Machine-learned estimates follow: all values approximate what the named method would give, and none is a calculation or measurement. Some random noise has been added.

The pair binding energy (energy of the isolated neutral defects minus that of the neutral pair) obtained with estimated HSE06 for Ni at an interstitial site and the La_Si substitutional defect on neighbouring sites in Si is 2.13 eV.
Note on a pair of adjacent defects in SiGe, ordered as zinc blende (the real alloy is random) comprising one Fe atom in place of a host Ge atom and C at an interstitial site: complex binding energy (sum of the two neutral formation energies minus that of the neutral pair) with estimated HSE06 is about 1.7 eV.
Based on estimated HSE06, the binding energy for a defect pair in SiGe (F-43m) with one Sb atom in place of a host Si atom next to Re on the Ge sublattice (remark: all defects neutral) is estimated at 1.20 eV.
In the estimated HSE06 description of a pair of adjacent defects in SiGe, ordered as zinc blende (the real alloy is random) comprising Ca on the Si sublattice and Ba substituting for Si, the pair binding strength (energy by which the neutral pair lies below its separate neutral constituents) is 0.76 eV.
